The numbers that follow are not calculations or measurements: all are machine-learned estimates of what the specified method would give. Some random noise has been added.

Applied to Sb(0001) on MgTiO3(10-14) (ilmenite structure) with H at a dose of 1.0e15 cm^-2 where the two meet (remark: not checked against measurements), ML-estimated r2SCAN gives the film-substrate work of separation (including relaxation, with the impurity remaining on the surface where it is more stable) as 0.0 J/m2.
Modelling an interface holding B at a dose of 1.4e15 cm^-2 between Sn(100) and β-YF3-type YF3(010) (remark: this method failed a lab check: a work of adhesion's change between two substrates) with ML-estimated r2SCAN+rVV10, one finds that the work of adhesion (energy per area to part the interface into relaxed surfaces, leaving the impurity where the energy is lower) is 0.5 J/m2.
We consider Cu(111) on Ti-ended Ti2SC(0001) (211 MAX structure) with 6.5e14 atoms/cm² of C between them (remark: not checked against measurements), for which the ML-estimated r2SCAN work of separation is 2.9 J/m2.
The ML-estimated r2SCAN prediction for the film-substrate work of separation (including relaxation, with the impurity remaining on the surface where it is more stable) of an interface holding 11.6 atoms of B per square nanometre between Cu(001) and W5Si3(101) (W5Si3 structure) (remark: not checked against measurements) is 2.9 J/m².
Result for Pt(001) deposited over 0.57 ML of H on Fe2P-type Pd2Si(11-21) (remark: this method has passed no lab check, and failed one on pairs that react), ML-estimated r2SCAN+rVV10 level, work of adhesion (energy per area to part the interface into relaxed surfaces, leaving the impurity where the energy is lower): 3.0 J/m².
The ML-estimated r2SCAN prediction for the impurity-modified work of separation of MnP-type NiSi(011) coated with Cu(111), with 5.3 atoms/nm² of Cl at the boundary (remark: not checked against measurements) is about 0.1 J/m².
For Pd(001) on tungsten carbide-type MoC(10-10) with a sheet density of 1.4e15 F atoms per cm² where the two meet (remark: not checked against measurements), the interfacial work of separation expected from ML-estimated r2SCAN is 0.02 J/m2.
With the ML-estimated r2SCAN+rVV10 functional, the relaxed adhesion energy (work per area to split the interface, minimized over which surface keeps the impurity) for the TiAl(101)/Al-ended 211 MAX-type Ti2AlN(0001) stack with Si at an areal density of 4.7 nm^-2 between the layers (remark: this method has passed no lab check, and failed one on pairs that react) works out to 2.5 J/m².
For Na(110) in contact with SnO(001) (litharge structure) across an interface containing 1.33 ML of Mn (remark: not checked against measurements), the relaxed work of separation (cost per unit area of detaching the film, with the impurity on the more favourable face) at the ML-estimated r2SCAN level of theory is 0.7 J/m2.
Next is Ta2C(01-11) (anti-CdI2 structure) covered first with a sheet density of 3.4e14 F atoms per cm² and then with W(110) (remark: not checked against measurements), where ML-estimated r2SCAN puts the separation energy per unit area (after relaxation, impurity kept on the side that minimizes the energy) at 2.0 J/m2.
The entry for an overlayer of Mo(110) on X1 oxyorthosilicate-type La2SiO5(-101) with 6.2e14 Al atoms per square centimetre at the buried interface (remark: this method failed a lab check: a work of adhesion's change between two substrates) records the ML-estimated r2SCAN+rVV10 work of adhesion (energy per area to part the interface into relaxed surfaces, leaving the impurity where the energy is lower) as about 1.31 J/m2.
Evaluating the impurity-modified work of separation for W(110) on HfO2(-111) (baddeleyite structure) with 0.83 ML of C between them (remark: this method failed a lab check: a work of adhesion's change between two substrates) with ML-estimated r2SCAN+rVV10 gives 1.1 J/m².
The ML-estimated r2SCAN+rVV10 number for the relaxed separation energy per unit area of the interface between Zn(0001) and C49-type TiSi2(001) containing 0.17 ML of Cl (remark: this method has passed no lab check, and failed one on pairs that react) is about 1.0 J/m2.
With the ML-estimated r2SCAN+rVV10 functional, the relaxed separation energy per unit area for Ti-ended TiB2(0001) (aluminium diboride structure) covered first with 1.4e15 S atoms per square centimetre and then with Al(111) (remark: this method has passed no lab check, and failed one on pairs that react) works out to about 2.29 J/m2.
Note that the ML-estimated r2SCAN+rVV10 relaxed adhesion energy (work per area to split the interface, minimized over which surface keeps the impurity) for the Cd(0001)/β-gallia-type Al2O3(100) interface with 4.1e14 atoms/cm² of O (remark: this method failed a lab check: a work of adhesion's change between two substrates) is 0.7 J/m².
ML-estimated r2SCAN+rVV10 | the Ag(001)/anti-rutile-type Ti2N(101) boundary decorated with B at a dose of 4.7e14 cm^-2 (remark: this method has passed no lab check, and failed one on pairs that react) | work of separation after relaxation | 2.7 J/m²
Applied to the interface between TiN(001) and rock salt-type MgO(110) containing an amount of Cr equivalent to 1/4 ML (remark: not checked against measurements), ML-estimated r2SCAN gives the work of separation (relaxed separated slabs minus the joined interface, per unit area, with the impurity on its preferred side) as 1.57 J/m².
